{"compound": "a-TiTaNbBaOx (Ti:Ta:Nb:Ba = 60:22:12:6)", "method": "ML-r²SCAN+rVV10", "remark": "a learned potential made the glass", "mean cationic coordination number ⟨CN⟩": 5.9}
{"compound": "monoclinic B14H14Li2I2N4", "space_group": "C2/c, No. 15", "method": "ML-r²SCAN+rVV10 shifted to the HSE06 gap", "static electronic birefringence": 0.07}